{"compound": "CrBe2", "space_group": "P6/mmm", "system": "(10-11) surface", "method": "ML-BEEF-vdW, on RPBE's structures", "adsorption energy ΔE_H calculated with the BEEF-vdW functional [eV]": -0.66}